Properties predicted by machine learning for possibly hypothetical materials (not calculations):

[ML-r²SCAN+rVV10] (11-23) SrBe₂As₆O₁₈ surface [R-3m, No. 166]: E_vac − E_VBM = 7.39 eV
[ML-r2SCAN] YMg₅Pd₂ [Immm, No. 71]: B0 = 60 GPa
[ML-HSE06] (100) Mg₆NiMnO₈ surface [P4/mmm, No. 123], from the bulk band edges: E_vac − E_VBM = 4.27 eV
[ML-r2SCAN] a-Te-As-Ge (32 at.% As and 19 at.% Ge, balance Te) (remark: a learned potential made the glass): low-frequency dielectric constant = 21.2
[ML-r2SCAN] H-terminated diamond(001) contacted by YCu₅: specific interface energy γi = 1.49 J/m^2
[ML-r2SCAN] Y4Ho10Ir9Pd [I4/mmm]: B0 = 103 GPa
[ML-r²SCAN+rVV10] Sr₉Cl₁₆ [R-3, No. 148]: B0 = 29.4 GPa
[ML-DD-RSH-CAM] SrMgSi [Pnma, No. 62], H interstitial defect (remark: further charges may be stable): trap level Et − Ev (-/0) = 0.18 eV